Rough figures, taken from calculations and perturbed at random

Task: estimate the approximate HSE06 result for the v_N–Sc_Ga center in gallium nitride GaN.
Answer: association energy for EF at midgap (> 0 is attractive) 0.05 eV

Task: estimate the approximate HSE06 result for the complex formed by vanadium at the silicon position and sulfur at the carbon position in 4H-SiC.
Answer: association energy for S_C[+2] + vanadium_Si[0] ⇌ (S_C-vanadium_Si)[+2] (> 0 is attractive) 0.43 eV

Q: What does approximate HSE06 give for Al on Zr's site next to N on O's site in monoclinic ZrO2 (P21/c)?
A: The association energy for Al_Zr[−1] + N_O[−1] ⇌ (Al_Zr-N_O)[−2] (> 0 is attractive) is -0.03 eV.

Q: What does approximate HSE06 give for the v_Hf–Ti_Hf center in hafnium oxide HfO2 (Pca21) (remark: the host may rearrange around Ti_Hf–v_Hf(-1); Ti_Hf–v_Hf can rearrange into a lower defect; the host may rearrange around v_Hf(-1); v_Hf can rearrange into a lower defect)?
A: The association energy for Ti_Hf[0] + v_Hf[−1] ⇌ (Ti_Hf-v_Hf)[−1] (> 0 is attractive) is 0.37 eV.

Task: estimate the approximate HSE06 result for the H_i–Zr_Ga center in monoclinic Ga2O3.
Answer: association energy for Zr_Ga[+1] + H_i[+1] + 2 e⁻ ⇌ (Zr_Ga-H_i)[0] (> 0 is attractive) 0.08 eV

Task: estimate the approximate HSE06 result for Al on Zr's site next to Al on Zr's site in HfZrO4 (Pc) (an ordered alloy).
Answer: association energy for Al_Zr[−1] + Al_Zr[−1] ⇌ (Al_Zr-Al_Zr)[−2] (> 0 is attractive) 0.15 eV

Task: estimate the approximate HSE06 result for Ga on Si's site next to Te on Si's site in diamond cubic Si (Fd-3m).
Answer: association energy for Ga_Si[−1] + Te_Si[+1] ⇌ (Ga_Si-Te_Si)[0] (> 0 is attractive) 1 eV

Q: What does approximate HSE06 give for Zn on Ga's site next to a vacancy of Ga in CuAu-I ordered InGaAs2 (P-4m2) (an ordered alloy) (remark: Zn_Ga–v_Ga(-2) is lower with its parts further apart; the host may rearrange around Zn_Ga–v_Ga(-2); Zn_Ga–v_Ga can rearrange into a lower defect; v_Ga can rearrange into a lower defect)?
A: The association energy for EF at midgap (> 0 is attractive) is -0.29 eV.

Task: estimate the approximate HSE06 result for C on N's site next to a vacancy of N in wurtzite AlN (P63mc).
Answer: association energy for C_N[−1] + v_N[+1] ⇌ (C_N-v_N)[0] (> 0 is attractive) 0.57 eV